Formula	Functional	Remark	Schottky barrier height for electrons [eV]
SnS2 monolayer supported on Pt(100)	ML-r2SCAN+rVV10 with HSE06 band edges	this method failed a lab check	0.40